# Properties predicted by machine learning for possibly hypothetical materials

When SrMgZnSn2 in P4/nmm is calculated with ML-r²SCAN, the plasma frequency ωp is 4.35 eV.
When W2NbO8(101) surface in #11 is calculated with ML-r2SCAN+rVV10, the specific surface energy is 0.71 J m-2.
We ran ML-HSE06 on a P-for-O substitution (P_O) in GaNdBaO4 in #19 (remark: further charges may be stable; 4f levels left out) and found that its acceptor ionization energy (0/-) is 2.82 eV.
When a film of TiB2(0001) on tetragonal BaTiO3(210) is calculated with ML-r2SCAN+rVV10 (remark: this method failed a lab check), the ideal work of separation is 2.66 J m-2.
When Cu4Y3Ca in #166 is calculated with ML-r²SCAN, the predicted energy band gap is 0.00 eV.
When InFr3P2 in #72 (temperature: 300) is calculated with ML-r2SCAN+rVV10, the lattice contribution to the thermal conductivity at room temperature (directional average, single isotope per element, r2SCAN + BTE) is 0.59 W/(m K).
We ran ML-r²SCAN on Ir2MgSr2 in #71 and found that its formation energy is -0.28 eV per atom.
We ran ML-r2SCAN with HSE06 band edges on a Pm-for-Bi substitution (Pm_Bi) in BiSrO2Br in #63 (in the growth environment that most promotes this defect) (remark: further charges may be stable) and found that its formation energy ΔEf with the Fermi level at the center of the bandgap is 0.42 eV.
We ran ML-r²SCAN on a neutral Se vacancy defect (Vac_Se) in LiBaSeF in #129 (in the selenium-rich limit) and found that its formation enthalpy is 5.03 eV.
We ran an ML model of a dielectric-dependent hybrid + SOC on SrZr0.5Ti0.5O3/K0.5Ag0.5Ta0.5Sb0.5O3 on Sr0.5Pb0.5Zr0.5Sn0.5O3(001) (remark: this method failed a lab check) and found that its VBO (SrZr0.5Ti0.5O3 relative to K0.5Ag0.5Ta0.5Sb0.5O3) is -0.06 eV.
When Al5Tm3O12 in #6 is calculated with ML-r²SCAN, the incompressibility is 202 GPa.
We ran ML-r²SCAN on YBiIn2B4O12(100) surface in #1 and found that its specific surface energy is 0.85 J m-2.
When C18H22N2O6 in #5 is calculated with ML-r2SCAN+rVV10, the incompressibility is 14.2 GPa.
We ran ML-r²SCAN on Sr2Mg2Zn in Cmc21 and found that its plasma frequency ωp is 3.14 eV.
When Fe6SrGe4 in #174 is calculated with ML-r²SCAN, the plasma frequency ωp is 2.02 eV.
We ran ML-r2SCAN+rVV10 with HSE06 band edges on Nb(110)/ZrGeO4(112) (remark: this method failed a lab check) and found that its electron injection barrier is 1.42 eV.
When a film of V3B4(001) on AlSb(100), fit 4 is calculated with ML-r2SCAN+rVV10 (remark: this method failed a lab check), the ideal work of separation is 2.93 J m-2.
When Pt3Mo3ZnSc2 in #62 is calculated with ML-r²SCAN, the plasma frequency ωp is 2.78 eV.
We ran ML-r²SCAN on a-SiAlCaOx (Si:Al:Ca = 60:32:8) (remark: a learned potential made the glass) and found that its static dielectric constant is 5.49.
When 1L-MoSe2 in contact with Cu3Au(111) is calculated with ML-r2SCAN+rVV10, the unrelaxed W_sep is 0.79 J m-2.
When a neutral Se vacancy defect (Vac_Se) in Bi6Sr4Se13 in #11 (in the selenium-rich limit) is calculated with ML-r2SCAN+rVV10, the formation enthalpy is 1.79 eV.
We ran ML-r²SCAN on Be2MgS3(010) surface in #9 (from the bulk band edges) and found that its IP is 6.39 eV.
We ran ML-r2SCAN+rVV10 with HSE06 band edges on TiGa3(001)/CuBS2(110) (remark: this method failed a lab check) and found that its electron injection barrier is 1.33 eV.
We ran ML-r2SCAN+rVV10 on NbLiFr2S4 in #2 and found that its shear modulus is 7.8 GPa.